Surrogate-model predictions

[ML-r²SCAN+rVV10] Au(111) on ZrO2(210) (polar orthorhombic hafnia structure) (remark: this method failed a lab check: a work of adhesion's change between two substrates): interface separation energy = 0.87 J/m^2
[ML-r²SCAN+rVV10] hexagonal Mg(0001)/orthorhombic Sr2PdO3(001) (remark: this method failed a lab check: work of separation): work of separation per unit area = 0.97 J/m^2